Machine-learning estimates, not calculations

| formula | method | remark | work of separation W_sep [J/m²] |
|---|---|---|---|
| tetragonal Cr₅B₃(001)/orthorhombic Ca₃Ti₂O₇(100) | ML-predicted r2SCAN+rVV10 | this method failed a lab check: work of separation | 1.93 |